These calculated values have been blurred a little, so none is exact

Compound; Case; Method; Remark; Trap level Et − Ev (+1/0) [eV]
monoclinic HfO₂; Y–Sc defect pair (YHf–ScHf); approximate HSE06 hybrid DFT; the host may rearrange around Sc_Hf–Y_Hf(+1); 0.52